# Approximate values from a learned model (not simulated directly)

ML-r²SCAN+U predicts that CuMg(OH)4 (space group P21/c) has a largest phonon band gap of 2359 cm^-1.
ML-DFT (r2SCAN) gives yttrium hexacyanocobaltate (space group P63/mmc, hexagonal) a largest phonon band gap of 1582 cm^-1.
ML-r²SCAN+rVV10 predicts that F12Sb2Sr (space group P-1, triclinic) has a largest phonon band gap of 122 cm^-1.
ML-r²SCAN+U gives O6P2Ti (space group Cm, monoclinic) a largest phonon band gap of 147 cm^-1.
ML-DFT (r2SCAN) predicts that Sc4ZnC5 (space group I4/mmm) has a largest phonon band gap of 338 cm^-1.
ML-r²SCAN+rVV10 gives LaS4V (space group P4/nbm, tetragonal) a largest phonon band gap of 99 cm^-1.
ML-DFT (r2SCAN) predicts that Bi2ClO4Tl (space group P4/mmm, tetragonal) has a largest phonon band gap of 3 cm^-1.
ML-DFT (r2SCAN) predicts that Cu7Si (space group Fm-3m) has a largest phonon band gap of 9 cm^-1.
ML-DFT (r2SCAN) gives Al2GeO4(OH)2 (space group C2/c) a largest phonon band gap of 2548 cm^-1.
ML-DFT (r2SCAN) predicts that L12 tantalum trialuminide has a largest phonon band gap of 14 cm^-1.
ML-DFT (r2SCAN) predicts that RbMn2F5 (space group Imma) has a largest phonon band gap of 7 cm^-1.
ML-r²SCAN+rVV10 gives YInO3 (space group P3m1) a largest phonon band gap of 10 cm^-1.
ML-r²SCAN+U predicts that Al4Hf3O16Y (space group Ibam, orthorhombic) has a largest phonon band gap of 76 cm^-1.
ML-DFT (r2SCAN) gives Fe6Ge4O17 (space group P2/c, monoclinic) a largest phonon band gap of 48 cm^-1.
ML-DFT (r2SCAN) gives O12Ru6W (space group R-3, rhombohedral) a largest phonon band gap of 57 cm^-1.
ML-r²SCAN+rVV10 gives CsH2N (space group P21/m, monoclinic) a largest phonon band gap of 1956 cm^-1.
ML-DFT (r2SCAN) gives CaGa2O4 (space group Imma) a largest phonon band gap of 8 cm^-1.
ML-DFT (r2SCAN) predicts that Ca6H4Mg3O13Sn3 (space group P4122, tetragonal) has a largest phonon band gap of 543 cm^-1.
ML-r²SCAN+U predicts that AlCa2O6Sc (space group R3, rhombohedral) has a largest phonon band gap of 65 cm^-1.
ML-DFT (r2SCAN) gives AgLaO8Se2 (space group P-3m1, trigonal) a largest phonon band gap of 356 cm^-1.
ML-DFT (r2SCAN) predicts that VIr (space group Cmcm) has a largest phonon band gap of 11 cm^-1.
ML-DFT (r2SCAN) gives Ag2F8Sr (space group I422, tetragonal) a largest phonon band gap of 191 cm^-1.
ML-DFT (r2SCAN) gives AlCuSeTe (space group Cc, monoclinic) a largest phonon band gap of 87 cm^-1.
ML-DFT (r2SCAN) predicts that RbB3O5 (space group C2/c) has a largest phonon band gap of 34 cm^-1.
ML-r²SCAN+rVV10 gives Ca2OSe (space group R-3m, rhombohedral) a largest phonon band gap of 5 cm^-1.
ML-DFT (r2SCAN) predicts that As2Fr2O6Sn (space group P-3m1, trigonal) has a largest phonon band gap of 109 cm^-1.
ML-DFT (r2SCAN) gives ordered MgGeAs0.5P1.5 (space group C2, monoclinic) a largest phonon band gap of 12 cm^-1.
ML-r²SCAN+rVV10 predicts that HISTh (space group R3m, rhombohedral) has a largest phonon band gap of 571 cm^-1.
ML-r²SCAN+rVV10 gives CsGeTe2 (space group P21/c) a largest phonon band gap of 41 cm^-1.
ML-r²SCAN+rVV10 predicts that O6PtTi2 (space group C2/m, monoclinic) has a largest phonon band gap of 1 cm^-1.
ML-DFT (r2SCAN) gives Ag3Fe8MgTi12 (space group Immm, orthorhombic) a largest phonon band gap of 2 cm^-1.
ML-r²SCAN+rVV10 gives HISeTh (space group R3m, rhombohedral) a largest phonon band gap of 600 cm^-1.